Estimates, from a fitted model

Columns: ML-estimated elastic modulus [GPa]; ML-estimated volume per atom [Å³]; ML-estimated Debye temperature [kelvin]; ML-estimated compression modulus [GPa]; ML-estimated fusion temperature [K]
Ru0.0443Ti0.8407Cr0.112O0.0018: 120 16.52 359 116 1532
ZnH6Si5N8: 100 10.83 566 58 1034
MnPdP: 130 14.46 273 113 1257
Ba0.92Ni4Sb10.28Sn1.72: 110 23.6 253 77 1090
H6Pd23: 130 12.14 276 182 1370
Ni4Sb8.75Sn3.25: 100 22.6 234 79 951
MnAlCu1.84Te0.16: 130 13.87 328 105 1278
Cr2MgGe4O6N4: 170 12.59 531 136 1661
Eu0.46O7VY2.54: 160 13.41 451 131 2089
Sc1.3Yb0.7Si2O7: 200 11.91 587 160 2146
Hf2SiC (P6_3/mmc, #194): 270 15.12 412 186 2670
Ti0.94V0.06C (Fm-3m, #225): 460 10.47 917 246 3133
Ca0.1Y0.34F2.9: 21 16.03 225 14.4 368
Ni2C: 190 9.23 448 218 1393
Ti0.495Sc0.055Ta0.44V0.01C (Fm-3m, #225): 500 10.79 679 275 3288
Al5Co4Pt: 240 12.30 505 182 1815
Ir3.1Ge0.9O0.95: 230 13.52 246 255 1571
Li3O8V2Y: 100 12.08 478 76 1415
Zr4Ta2C5: 380 13.22 544 218 3272
Li2MgGe: 80 16.82 463 42.7 1178
ZrB1.9Ga0.1 (P6/mmm, #191): 480 10.53 880 226 3211
ZrFeSb: 160 18.64 328 118 1739
Ho0.94In0.06: 63 30.4 185 44.8 1468
Mg0.7Al0.15Li0.1425Rb0.0075B2: 260 9.61 983 136 1887